Machine-learning estimates, not calculations

When a complex of a substitutional nickel impurity at the hafnium site and a substitutional niobium impurity at the hafnium site in baddeleyite-type hafnium oxide is calculated with surrogate HSE06, the association energy (Nb_Hf^{-} + Ni_Hf^{3-} -> (Nb_Hf–Ni_Hf)^{4-}, positive = bound) is -0.39 eV. We ran ML-estimated HSE06 on a complex of a hydrogen interstitial and a substitutional calcium impurity at the gallium site in ZB gallium arsenide and found that its association energy (Ca_Ga^{-} + H_i^{+} -> (Ca_Ga–H_i)^{0}, positive = bound) is 0.79 eV. We ran estimated HSE06 on a complex of a substitutional fluorine impurity at the silicon site and a substitutional boron impurity at the carbon site in 4H-silicon carbide and found that its association energy (B_C^{-} + F_Si^{+} -> (B_C–F_Si)^{0}, positive = bound) is 2.39 eV. We ran ML-estimated HSE06 on F on Sb's site next to Zn on Ga's site in zinc-blende GaSb in F-43m and found that its association energy (Fermi energy at the valence band edge, positive = bound) is 0.82 eV. When a complex of a substitutional yttrium impurity at the gallium site and a substitutional arsenic impurity at the nitrogen site in hexagonal gallium nitride is calculated with ML-HSE06, the association energy (As_N^{+} + Y_Ga^{0} + h⁺ -> (As_N–Y_Ga)^{2+}, positive = bound) is -0.04 eV. We ran surrogate HSE06 on interstitial C next to interstitial Li in diamond cubic Si in Fd-3m and found that its association energy (C_i^{-} + Li_i^{+} + e⁻ -> (C_i–Li_i)^{-}, positive = bound) is 1.3 eV. We ran estimated HSE06 on a complex of an iron interstitial and a substitutional yttrium impurity at the lanthanum site in hexagonal lanthanum oxide in P-3m1 and found that its association energy (Y_La^{0} + Fe_i^{+} -> (Y_La–Fe_i)^{+}, positive = bound) is 0.21 eV. When a complex of a chromium interstitial and a substitutional zirconium impurity at the silicon site in sinoite (disilicon dinitride oxide) is calculated with surrogate HSE06, the association energy (Zr_Si^{2-} + Cr_i^{0} -> (Zr_Si–Cr_i)^{2-}, positive = bound) is 1.21 eV. We ran estimated HSE06 on a complex of interstitial oxygen and a copper interstitial in corundum (alumina) and found that its association energy (Cu_i^{+} + O_i^{-} -> (Cu_i–O_i)^{0}, positive = bound) is 1.54 eV. When a complex of a substitutional tungsten impurity at the indium site and a substitutional tungsten impurity at the indium site in IGZO (InGaZnO4) in P2/m (long-range-ordered alloy) is calculated with ML-estimated HSE06, the association energy (neutral defects, positive = bound) is -0.06 eV. We ran ML-estimated HSE06 on Y on Ga's site next to Y on Ga's site in β-Ga2O3 in C2/m and found that its association energy (Y_Ga^{0} + Y_Ga^{0} -> (Y_Ga–Y_Ga)^{0}, positive = bound) is -0.02 eV. We ran ML-estimated HSE06 on a complex of a vacant oxygen site and a substitutional nitrogen impurity at the oxygen site in cuprous oxide (Cu2O) in Pn-3m and found that its association energy (neutral defects, positive = bound) is 0.08 eV. When P on O's site next to interstitial F in bixbyite In2O3 in Ia-3 is calculated with ML-predicted HSE06, the association energy (Fermi energy at the conduction band edge, positive = bound) is -0.11 eV. We ran ML-predicted HSE06 on a complex of a nitrogen interstitial and a substitutional tantalum impurity at the scandium site in cubic scandium oxide and found that its association energy (Ta_Sc^{2+} + N_i^{2-} -> (Ta_Sc–N_i)^{0}, positive = bound) is 1.86 eV. When a complex of a vacant zinc site and a substitutional phosphorus impurity at the zinc site in wurtzite zinc oxide in P6_3mc is calculated with estimated HSE06, the association energy (P_Zn^{3+} + Va_Zn^{2-} -> (P_Zn–Va_Zn)^{+}, positive = bound) is 3.13 eV. When interstitial F next to interstitial Ni in ceria (CeO2) in Fm-3m is calculated with ML-HSE06, the association energy (F_i^{-} + Ni_i^{2+} -> (F_i–Ni_i)^{+}, positive = bound) is 0.7 eV. We ran ML-HSE06 on a complex of a substitutional selenium impurity at the nitrogen site and a substitutional indium impurity at the boron site in h-boron nitride in P6_3/mmc and found that its association energy (neutral defects, positive = bound) is 1.7 eV. When Hf on Ge's site next to interstitial Mn in rutile GeO2 in P42/mnm is calculated with ML-predicted HSE06, the association energy (Fermi energy at the valence band edge, positive = bound) is 0.15 eV. We ran ML-predicted HSE06 on a complex of a substitutional silicon impurity at the gallium site and a substitutional lanthanum impurity at the gallium site in zinc-blende gallium phosphide and found that its association energy (Fermi energy at mid-gap, positive = bound) is 0.16 eV. We ran ML-predicted HSE06 on a complex of a substitutional rhenium impurity at the magnesium site and a substitutional beryllium impurity at the magnesium site in B1 magnesium oxide and found that its association energy (Be_Mg^{0} + Re_Mg^{3+} -> (Be_Mg–Re_Mg)^{3+}, positive = bound) is 0.55 eV. When a complex of a substitutional selenium impurity at the nitrogen site and a substitutional germanium impurity at the aluminum site in wurtzite aluminum nitride in P6_3mc is calculated with surrogate HSE06, the association energy (neutral defects, positive = bound) is 2.4 eV. When a complex of a substitutional tantalum impurity at the hafnium site and a substitutional rhenium impurity at the hafnium site in hafnon (hafnium silicate) is calculated with surrogate HSE06, the association energy (Re_Hf^{2+} + Ta_Hf^{+} -> (Re_Hf–Ta_Hf)^{3+}, positive = bound) is -0.63 eV. We ran ML-estimated HSE06 on a complex of a fluorine interstitial and a substitutional scandium impurity at the silicon site in alpha-quartz silica and found that its association energy (Sc_Si^{-} + F_i^{-} -> (Sc_Si–F_i)^{2-}, positive = bound) is -0.43 eV. We ran ML-estimated HSE06 on a complex of a substitutional sulfur impurity at the phosphorus site and a substitutional lanthanum impurity at the indium site in zinc-blende indium phosphide and found that its association energy (La_In^{0} + S_P^{+} -> (La_In–S_P)^{+}, positive = bound) is 0.15 eV.